1. NaBaSr4GeSe5 [Amm2, No. 38], V_{Se}: ML-r2SCAN with HSE06 band edges (remark: further charges may be stable) transition level above valence band (0/-1) 2.2 eV
2. Sr2Ni2Nb3 [C2/m, No. 12]: ML-r²SCAN energy of formation 0.1 eV/atom
3. Sr3Ce2ZrN6 [C2/m, No. 12]: ML-r²SCAN mean electron mass 2.7 m_e
4. AgGaO2 [I-42d], Ga on O's site: ML-r2SCAN+rVV10 with HSE06 band edges (remark: further charges may be stable) transition level above valence band (0/-1) 1.8 eV
5. NiTe2–monolayer WSe2 interface: ML-r2SCAN+rVV10 with HSE06 band edges (remark: this method failed a lab check) electron barrier 1.1 eV
6. Sn2AlSbTe5 [Cmc21, No. 36]: ML-r2SCAN+rVV10 (remark: without LO-TO splitting) top optical phonon 341 cm-1
7. a-Si0.43Sr0.42Al0.15O1.505: an ML model of a learned potential density 3.4 g/cm³
8. tetragonal In (110) on top of hexagonal BN (0001): ML-r2SCAN+rVV10 with HSE06 band edges (remark: this method failed a lab check) electron barrier 2.5 eV
9. LaN (lanthanum mononitride) [P63mc, No. 186], N_{La}: ML-r2SCAN with HSE06 band edges (remark: further charges may be stable) transition level above valence band (+1/0) 1.0 eV
10. U6Nb2Ni6O29 [I4/mmm]: ML-r2SCAN+U shear modulus 65 GPa
11. (001) Ni4Be3Bi surface [P4/nmm, No. 129]: ML-RPBE adsorption energy of H by RPBE 0.1 eV
12. (111) Gd2Mn3InO11 surface [Pn-3, No. 201]: ML-r²SCAN adsorption energy of H2O by r2SCAN -1.0 eV